Surrogate-model predictions

{"compound": "Pm-3m ZrRh3(111) on Fd-3m PrMg2(111)", "method": "ML-estimated r2SCAN+rVV10", "W_sep [J m⁻²]": 3.3}
{"compound": "lanthanum(111) deposited on MgB-terminated aluminium diboride-type magnesium diboride (10−14)", "method": "ML-estimated r2SCAN+rVV10", "remark": "this method has passed no lab check, and failed one on pairs that react", "W_sep [J m⁻²]": 2.7}